Compound	Symmetry	Theory	Result
orthorhombic BaCaFeSe<sub>3</sub>	Cmcm	ML-r2SCAN+rVV10	average phonon frequency 133 1/cm
tetragonal Pd<sub>7</sub>SnIn<sub>2</sub>	I4/mmm	ML-r²SCAN	reflectivity at 633 nm 63.6 %
rhombohedral MgNi<sub>2</sub>WO<sub>6</sub>	R3	ML-HSE06	refractive index 2.12
MnNiRuAu	P4mm	ML-r²SCAN	imaginary part of the interband dielectric function at 3 eV 17.0
monoclinic Li<sub>2</sub>Pb<sub>2</sub>SrO<sub>6</sub>	C2/m	ML-r²SCAN	cohesive energy E<sub>c</sub> including the spin-orbit interaction 3.98 eV/atom
orthorhombic BiTi<sub>2</sub>Sn	Cmcm	ML-r²SCAN	B/G 1.82
tetragonal Cd<sub>3</sub>Si<sub>3</sub>As<sub>2</sub>P<sub>4</sub>(201) surface	P4<sub>2</sub>/mcm	ML-r²SCAN	estimated band gap energy at the crystal face 0.62 eV
trigonal K<sub>2</sub>Ga<sub>2</sub>S(BS<sub>3</sub>)<sub>2</sub>	P321	ML-r2SCAN shifted to the HSE06 gap	index of refraction n for 589 nm light 2.09
triclinic Cr<sub>2</sub>O(TeO<sub>4</sub>)	P1	ML-r²SCAN	logarithmic derivative of the magnetic moment with respect to volume 0.21
tetragonal K<sub>4</sub>RhBr<sub>5</sub>	I-42m	ML-r2SCAN shifted to the HSE06 gap	energy at which direct absorption first reaches 10 per micrometre 3.64 eV
hexagonal ErAuIn	P-62m	ML-r²SCAN	reflectivity at 550 nm 53.3 %
Mn14BaVSe16	Pmmm	ML-r²SCAN	T<sub>MF</sub> 467 K
triclinic Mg<sub>3</sub>Ta<sub>4</sub>TeO<sub>12</sub>	P1	ML-r2SCAN shifted to the HSE06 gap	energy at which direct absorption first reaches 10 per micrometre 3.46 eV
monoclinic NaMgAlS<sub>3</sub>	Cc	ML-r²SCAN	E<sub>coh</sub> 4.01 eV/atom
hexagonal GdHPo	P-6m2	ML-r2SCAN shifted to the HSE06 gap	c-axis refractive index at 589 nm 3.58
ReAs	P213	ML-r2SCAN shifted to the HSE06 gap	zero-frequency electronic refractive index 4.94